Estimates from a network trained on simulations for known or invented materials (not calculations)

We ran ML-r²SCAN+rVV10 on Ca3MgCd2Te2O4 (space group C2/c) and found that its predicted band gap E_g is 1.70 eV.
When Ag₂NiGeTe₄ (space group I-4, no. 82) is calculated with ML-HSE06, the ΔE_f is -0.13 eV per atom.
When Ca vacancy diffusion in Ca₂Nb₂O₇ (space group Cmc2₁, no. 36) (ion charge: 2, path: the easiest) is calculated with ML-r²SCAN on a learned potential's paths, the migration barrier is 1.98 eV.
When the β-AlIn₀.₅Ga₀.₅O₃/β-Al₀.₇₅In₀.₅Ga₀.₇₅O₃ heterojunction on β-In₀.₂₅Ga₁.₇₅O₃(−201) is calculated with an ML model of a dielectric-dependent hybrid + SOC (remark: this method failed a lab check), the valence band offset E_v(β-AlIn₀.₅Ga₀.₅O₃) − E_v(β-Al₀.₇₅In₀.₅Ga₀.₇₅O₃) is -0.08 eV.
When amorphous 76.8HfO₂–13Y₂O₃–10.2SiO₂ (mol%) is calculated with ML-r2SCAN (remark: a learned potential made the glass), the static dielectric constant ε_0 is 17.6.
We ran ML-r²SCAN with HSE06 band edges on Al on Mg's site in Mg3Se2S (space group Cc) (remark: further charges may be stable) and found that its (+/0) thermodynamic transition level above the valence band edge is 3.64 eV.
When C₈H₇ClO₂Ru (space group P-1, no. 2) is calculated with ML-r²SCAN+rVV10, the electron effective mass is 6.3 m₀.
We ran ML-r²SCAN with HSE06 band edges on the Vac(In) defect in Ra₃In₂O₆ (space group I4/mmm, no. 139) (remark: further charges may be stable) and found that its (+/0) thermodynamic transition level above the valence band edge is 0.77 eV.
We ran ML-r²SCAN with HSE06 band edges on a Tb substitutional on Cu in Cu2 In2 S1 Se3 (space group C2) (remark: further charges may be stable; 4f levels left out) and found that its (+/0) thermodynamic transition level above the valence band edge is 0.89 eV.
When NbNi3 on GaAs(110) is calculated with ML-r2SCAN, the interface energy is 0.98 J m⁻².
When the Vac(Rb)× defect in Rb₁₀Be₂Zn₃Si₅Te₂₀ (space group P3m1, no. 156) (in the rubidium-rich limit) is calculated with ML-r²SCAN+rVV10, the E_form is 3.04 eV.
When Y₅CoAg₂ (space group Pbam, no. 55) is calculated with ML-r2SCAN, the K_0 is 58 GPa.
When Cs₂Te₅ (space group Cmcm, no. 63) is calculated with ML-r²SCAN and r²SCAN+rVV10, the electronic dielectric constant is 10.1.
When an Al₂N₃(100) slab (space group Pnma, no. 62) is calculated with ML-r2SCAN, the r²SCAN adsorption energy of O is 0.78 eV.
We ran ML-r²SCAN+rVV10 on a Hf₄OTa(111) slab (space group P2/m, no. 10) and found that its WF is 4.10 eV.
When PtSn on ZnO(000-1) is calculated with ML-r2SCAN, the interface energy is 1.33 J m⁻².